{"compound": "YSb (100) deposited on TaB2 (10-12)", "method": "ML-r²SCAN+rVV10", "remark": "this method failed a lab check", "interface separation energy [J m⁻²]": 2.08}
{"compound": "Ti3Al (0001) deposited on MgO (100)", "method": "ML-r²SCAN+rVV10", "remark": "this method failed a lab check", "interface separation energy [J m⁻²]": 1.10}
{"compound": "GaP (100) deposited on Pt (111)", "method": "ML-r²SCAN+rVV10", "remark": "this method failed a lab check", "interface separation energy [J m⁻²]": 3.42}
{"compound": "I-43d Y2C3(100) on Pnnm PtGe2(101)", "method": "ML-r²SCAN+rVV10", "remark": "this method failed a lab check", "interface separation energy [J m⁻²]": 2.23}
{"compound": "Fm-3m Cu(111) on Im-3m Fe(100)", "method": "ML-r²SCAN+rVV10", "remark": "this method failed a lab check", "interface separation energy [J m⁻²]": 3.22}
{"compound": "Bi2Ru2O7 (100) deposited on Mo (110), coincidence cell 3", "method": "ML-r²SCAN+rVV10", "remark": "this method failed a lab check", "interface separation energy [J m⁻²]": 3.34}
{"compound": "AuSn (10-10) deposited on Ti3AlC (100)", "method": "ML-r²SCAN+rVV10", "remark": "this method failed a lab check", "interface separation energy [J m⁻²]": 2.28}
{"compound": "Ho (0001) deposited on ThO2 (111), coincidence cell 3", "method": "ML-r²SCAN+rVV10", "remark": "this method failed a lab check", "interface separation energy [J m⁻²]": 1.48}
{"compound": "SrS (100) deposited on TiN (100)", "method": "ML-r²SCAN+rVV10", "remark": "this method failed a lab check", "interface separation energy [J m⁻²]": 0.62}
{"compound": "Fm-3m K2SiF6(111) on P42/mnm Ti2N(110)", "method": "ML-r²SCAN+rVV10", "remark": "this method failed a lab check", "interface separation energy [J m⁻²]": 0.96}
{"compound": "VB (111) deposited on Cu2ZnSiS4 (010)", "method": "ML-r²SCAN+rVV10", "remark": "this method failed a lab check", "interface separation energy [J m⁻²]": 1.45}
{"compound": "Fm-3m Au(111) on I4/mmm TiH2(101)", "method": "ML-r²SCAN+rVV10", "remark": "this method failed a lab check", "interface separation energy [J m⁻²]": 2.10}
{"compound": "HfTe3 (001) deposited on NdZn (110)", "method": "ML-r²SCAN+rVV10", "remark": "this method failed a lab check", "interface separation energy [J m⁻²]": 1.59}
{"compound": "Bi2OS2 (001) deposited on hexagonal MoTe2 (0001)", "method": "ML-r²SCAN+rVV10", "remark": "this method failed a lab check", "interface separation energy [J m⁻²]": 0.36}
{"compound": "TmIn3 (100) deposited on Hf2Si (001)", "method": "ML-r²SCAN+rVV10", "remark": "this method failed a lab check", "interface separation energy [J m⁻²]": 3.14}
{"compound": "Cmcm TiSi2(021) on P4/mbm Hf3Ge2(100)", "method": "ML-r²SCAN+rVV10", "remark": "this method failed a lab check", "interface separation energy [J m⁻²]": 3.17}